Machine-learning estimates, not calculations

formula & space group & system & method & remark & result \\
\hline
bixbyite indium(III) oxide & Ia-3, No. 206 & interstitial P (P_i) diffusion, q = +3 & ML-predicted HSE06 & - & migration barrier 1.69 eV \\
boron nitride (BN) & F-43m, No. 216 & Ga_B–H_i center & ML-estimated HSE06 & - & binding energy (energy cost of separating the pair) for neutral defects 0.39 eV \\
4H-silicon carbide & P63mc, No. 186 & S_C–S_Si center & surrogate HSE06 & - & binding energy (energy cost of separating the pair) for neutral defects 1.82 eV \\
Ge & Fd-3m & Cr migration by the interstitial mechanism, diamond-cubic, charge 0 & ML-predicted r2SCAN & - & migration barrier 0.6 eV \\
baddeleyite-type hafnia & - & Mn_Hf–Sr_Hf center & surrogate HSE06 & - & binding energy (energy cost of separating the pair) for (Mn_Hf–Sr_Hf)× formed from Mn_Hf× + Sr_Hf× 1.06 eV \\
zinc(II) oxide (ZnO) & - & As_O–Mg_Zn center & estimated HSE06 & - & binding energy (energy cost of separating the pair) for (As_O–Mg_Zn)• formed from As_O• + Mg_Zn× -0.12 eV \\
beta-gallium(III) oxide & - & Al_Ga–Cu_i center & ML-predicted HSE06 & shallow levels aren't counted & (2+/1+) charge transition level above the VBM 1.92 eV \\
hexagonal lanthana & P-3m1, No. 164 & interstitial Pd (Pd_i) diffusion, q = 0 & estimated HSE06 & - & migration barrier 0.77 eV \\